Values estimated by a neural network for real and hypothetical materials (not first-principles results):

Cs4Li2ScRhCl12 in #40 by ML-r2SCAN+rVV10 shifted to the HSE06 gap => absorption threshold for vertical transitions at α = 1 μm⁻¹ 3.6 eV
AuAsCl4 in #14 by ML-r2SCAN+rVV10 shifted to the HSE06 gap => absorption threshold for vertical transitions at α = 1 μm⁻¹ 3.0 eV
InSbI6 in #5 by ML-r2SCAN+rVV10 shifted to the HSE06 gap => absorption threshold for vertical transitions at α = 1 μm⁻¹ 2.6 eV
AgScZrSe4 in #74 by ML-r2SCAN shifted to the HSE06 gap => absorption threshold for vertical transitions at α = 1 μm⁻¹ 1.1 eV
CuH10Ta4O16 in C2/c by ML-r2SCAN+rVV10 shifted to the HSE06 gap => absorption threshold for vertical transitions at α = 1 μm⁻¹ 5.0 eV
CuSnP2S6 in #2 by ML-r2SCAN+rVV10 shifted to the HSE06 gap => absorption threshold for vertical transitions at α = 1 μm⁻¹ 1.5 eV
BaSiN2 in #122 by ML-r2SCAN shifted to the HSE06 gap => absorption threshold for vertical transitions at α = 1 μm⁻¹ 4.3 eV
SrTiF5 in #15 by ML-r2SCAN+U shifted to the HSE06 gap => absorption threshold for vertical transitions at α = 1 μm⁻¹ 5.7 eV
Bi3GaS6 in #36 by ML-r2SCAN shifted to the HSE06 gap+SOC => absorption threshold for vertical transitions at α = 1 μm⁻¹ 1.6 eV
C16H19RbN2O in #2 by ML-r2SCAN+rVV10 shifted to the HSE06 gap => absorption threshold for vertical transitions at α = 1 μm⁻¹ 3.3 eV
PbGeF4 in #129 by ML-r2SCAN+rVV10 shifted to the HSE06 gap => absorption threshold for vertical transitions at α = 1 μm⁻¹ 4.8 eV
CoSbO4 in #13 by ML-r2SCAN+U shifted to the HSE06 gap => absorption threshold for vertical transitions at α = 1 μm⁻¹ 2.8 eV